Estimated by a model fitted to DFT

* polar orthorhombic HfO2 [Pca2_1], Pd interstitial migration, charge state +2: ML-estimated r2SCAN migration barrier 2.28 eV